Values estimated by a neural network for possibly hypothetical materials

With ML-r²SCAN+rVV10, we obtain for CdCs₃I₅ (#62) an energy offset between the first and second valence bands of 0.000 eV. With ML-r²SCAN+rVV10, we obtain for InBi₂S₄I (#12) an energy offset between the first and second valence bands of 0.109 eV.